# Output of a DFT surrogate for known or invented materials

[ML-DFT-r2SCAN] VSrOAs2 (space group C2/m): plasma frequency ωp = 2.0 eV
[ML-DD-RSH-CAM] Sr3As2O8 (space group R-3m), Eu_Sr center (remark: further charges may be stable): ε(0/−1) − Ev = 7.0 eV
[ML-DFT-r2SCAN] melt-quenched amorphous Co49Zr17Cu11B23 (at.%) (remark: a learned potential made the glass; the modulus is about 15% above a fully relaxed glass's): modulus of elasticity = 156 GPa
[ML-r2SCAN with HSE06 band edges] TiZrBa2O6 (space group Fm-3m), Lu_Ti center, growth conditions most conducive to defect formation (remark: further charges may be stable): formation energy (EF = Eg/2) = 0.0 eV
[ML-r2SCAN+rVV10 with HSE06 band edges] 1L-HfS2 contacted by ZrSiSe (remark: this method failed a lab check): φBn = 0.3 eV
[ML-r2SCAN+rVV10 with HSE06 band edges] rhombohedral RbHoO2(0001) grown on hexagonal WSe2(0001) (remark: 4f levels left out): valence band offset (film relative to the substrate) = 0.4 eV
[ML-r2SCAN+rVV10 with HSE06 band edges] monoclinic CuAl(10-1)/hexagonal CdS(11-20) interface (remark: this method failed a lab check): φBn = 0.2 eV
[ML-DFT-HSE06] La2TeO (space group R-3m): estimated band gap Eg = 0.0 eV
[ML-r2SCAN+rVV10] trigonal SrZn2As2(10-11)/cubic GaAs(100), fit 2 (remark: this method failed a lab check): ideal work of separation = 0.8 J/m^2
[ML-DFT-r2SCAN] Pt4PdRh3 (space group I4/mmm): plasma frequency ωp = 6.5 eV
[ML-DFT-r2SCAN] GaTa4Y3Ra8O24 (space group P-1): mh* = 4 m_0
[ML-DFT-r2SCAN] RhErSr3O6 (space group R-3c): mh* = 4 m_0
[ML-DFT-r2SCAN] Ti3OP (space group Cmcm), (011) slab: vacuum work function = 3.6 eV
[an ML model of the study of adsorption in HSE06+D4 (starting from r2SCAN+rVV10's structures)] Sn7Ag3CuAs3 (space group I41/acd), (100) slab: E_ads(H) from HSE06+D4 = 0.0 eV
[ML-r2SCAN+rVV10] Ti(0001) on TiSi(210) (FeB structure) (remark: this method failed a lab check): ideal work of separation = 3.9 J/m^2
[ML-r2SCAN with HSE06 band edges] MgO, Li_i center, growth conditions most conducive to defect formation (remark: further charges may be stable): formation energy (EF = Eg/2) = 1.9 eV